- P6/mmm ZrB2(0001) on P-3m1 CaI2(0001): ML-r2SCAN+rVV10 (remark: this method failed a lab check) work of separation 0.41 J/m²